Crystal	Space group	System	Theory	Result
NaCr3S8	C2/m	at 300 K	ML-r²SCAN+U	lattice thermal conductivity 2.2 W/(m K)
Cu13Au2	P-1	-	ML-PBEsol	states at Fermi level 0.30 per eV per atom
NiSb2O6	C2/m	-	ML-r²SCAN	distance to the next conduction band of its spin 1.5 eV
Ba8CaP6	R-3	-	ML-r²SCAN+rVV10	electron mass (in the ab plane) 0.6 m_e
MnY6O12	R-3	-	ML-r²SCAN+U	bulk over shear modulus 2.2
NiRhTeO6	P4_2nm	-	ML-r²SCAN+U	predicted gap slope with log volume -0.1 eV
Cs9SrZn6Hg3F29	Pmm2	-	ML-r²SCAN	cohesive energy with spin-orbit coupling 3.6 eV/atom
C6H11N2O4P	P-1	-	ML-r²SCAN+rVV10 shifted to the HSE06 gap	direct absorption at 589 nm 0 per μm
MnCTaO6	P4_2nm	-	ML-r²SCAN+U	formation energy with spin-orbit coupling -2.2 eV/atom
Cd2AlTaO6	R3	-	ML-r²SCAN	vibrational free energy (600 K) -54 meV/atom
EuOBr	R-3m	-	ML-r²SCAN	isochoric specific heat at 298 K 0.27 J/(g K)
LaS (100)/α-W (110)	-	-	ML-r²SCAN+rVV10	contact potential -3.0 eV
Zr35ZnCu11Ru28	P4/mmm	-	ML-r²SCAN	states at Fermi level 0.34 per eV per atom
Ca2RhH6	Fm-3m	-	ML-r²SCAN	interband ε2 (2 eV) 0.55
Ca5Cu	Cmmm	-	ML-r²SCAN	resistivity times mean free path along best axis 16 ×10⁻¹⁶ Ω m²
HfTa2Pd2	Cmcm	-	ML-r²SCAN	daylight through a 10 nm film 22 %